Surrogate-model predictions

- BaO(110) with a CoAl(110) overlayer: ML-r²SCAN+rVV10 (remark: this method failed a lab check: a work of adhesion's change between two substrates) ideal work of separation (W_sep) 1.1 J m⁻²
- Fm-3m CsH(110)/Fm-3m MgO(100): ML-r²SCAN+rVV10 separation work 0.4 J m⁻²
- TiSi(210) with a Sr(001) overlayer: ML-r²SCAN+rVV10 (remark: this method has passed no lab check, and failed one on pairs that react) ideal work of separation (W_sep) 1.5 J m⁻²
- Pnma Ni2Ge(001) on P63/mmc Ti(0001): ML-r²SCAN+rVV10 separation work 5 J m⁻²
- C2/m Pt3Si(10-1)/Fm-3m KH(110): ML-r²SCAN+rVV10 (remark: this method failed a lab check: work of separation) separation work 1.7 J m⁻²
- P6/mmm YB2(10-11)/Pa-3 MgTe2(100): ML-r²SCAN+rVV10 (remark: this method failed a lab check: work of separation) separation work 1.6 J m⁻²
- WO2(100) with a Zr(0001) overlayer: ML-r²SCAN+rVV10 (remark: this method has passed no lab check, and failed one on pairs that react) ideal work of separation (W_sep) 3.4 J m⁻²
- P6/mmm SrPd5(0001)/Im-3m Ta(110): ML-r²SCAN+rVV10 separation work 5.2 J m⁻²
- Pnnm CrB4(101)/P6_3/mmc CuAlO2(10-10): ML-r²SCAN+rVV10 (remark: this method failed a lab check: work of separation) separation work 1.1 J m⁻²
- Fd-3m LaPt2(111)/Pm-3m ScAl3(111): ML-r²SCAN+rVV10 separation work 3 J m⁻²
- I4/mcm Mo2B(211)/P6/mmm ScB2(10-11): ML-r²SCAN+rVV10 separation work 4.1 J m⁻²
- Pnma BaI2(001)/R-3m Ba2PCl(0001): ML-r²SCAN+rVV10 separation work 0.4 J m⁻²
- Pnma SrY2O4(001) on Pmc21 ScAlN2(110) [wurtzite (10-10)]: ML-r²SCAN+rVV10 separation work 1.9 J m⁻²
- P-6m2 WN(10-10)/Fm-3m GeTe(110): ML-r²SCAN+rVV10 (remark: this method failed a lab check: work of separation) separation work 0.6 J m⁻²
- Fm-3m HoTe(100)/P4_2/mnm TiO2(100): ML-r²SCAN+rVV10 (remark: this method failed a lab check: work of separation) separation work 1.1 J m⁻²
- P213 OsSi(110) on Pnma CaZrO3(001): ML-r²SCAN+rVV10 separation work 1.7 J m⁻²